Machine-learning estimates, not calculations

| formula | symmetry | case | functional | remark | result |
|---|---|---|---|---|---|
| m-hafnium(IV) oxide | - | Mg–Re defect pair (MgHf–ReHf) | surrogate HSE06 | shallow levels aren't counted | transition level below conduction band (-2/-3) 0.41 eV |
| β-Si3N4 | P63/m | Ca on Si's site next to a vacancy of Si | ML-estimated HSE06 | shallow levels aren't counted | transition level below conduction band (-2/-3) 3.11 eV |
| rhombohedral lanthanum aluminium oxide | R-3c | Na–Y defect pair (NaLa–YAl) | ML-predicted HSE06 | shallow levels aren't counted | transition level below conduction band (0/-1) 4.67 eV |
| monoclinic gallium sesquioxide | - | vacancy–N defect pair (V_Ga–N_i) | estimated HSE06 | shallow levels aren't counted | transition level below conduction band (+1/0) 2.6 eV |
| α-aluminum(III) oxide | R-3c | Ca–Re defect pair (CaAl–ReAl) | surrogate HSE06 | shallow levels aren't counted | transition level below conduction band (-2/-3) 0.3 eV |